Rough figures, taken from calculations and perturbed at random

approximate HSE06 predicts that the B_Ga-C_N pair in wurtzite GaN has a binding energy of the complex formed via B_Ga(0) + C_N(0) → B_Ga–C_N(0) of 0.25 eV. approximate HSE06 gives a vacancy on the W site paired with a missing W atom in tungstenite (WS2) [P63/mmc] (remark: the host may rearrange around v_W–v_W(-1)) a binding energy for v_W(-1) + v_W(0) → v_W–v_W(-1) of 2.51 eV. approximate HSE06 gives the 1NN complex of an interstitial C atom with the C interstitial in 4H-SiC [P63mc] a ε(+2/+1) above the valence band maximum of 0.49 eV. approximate HSE06 predicts that the nearest-neighbour configuration of the La-on-Sr substitution and the La_Sr substitutional defect in tetragonal SrTiO3 [I4/mcm] (remark: sensitive to the host's soft mode; the perfect host can distort, which the reference lacks) has a E_B (neutral) of -0.25 eV. approximate HSE06 gives substitutional titanium on the silicon sublattice paired with a missing silicon atom in β-Si3N4 [P63/m] (remark: the host may rearrange around Ti_Si–v_Si(-1); the host may rearrange around Ti_Si–v_Si(-2); Ti_Si–v_Si can rearrange into a lower defect) a -1/-2 charge-state transition energy above the VBM of 1.96 eV. approximate r2SCAN predicts that the -1 state of the interstitial P atom in wurtzite AlN has a diffusion barrier (in all three dimensions) of 1.36 eV. approximate r2SCAN gives Zn_Au–V_Au pair in fcc Au a migration enthalpy (in all three dimensions) of 0.32 eV. approximate r2SCAN predicts that Ni in interstitial configuration in the 0 charge state in polar orthorhombic HfO2 has an energy barrier for diffusion (excluding formation) (along [0 0 1]) of 0.92 eV.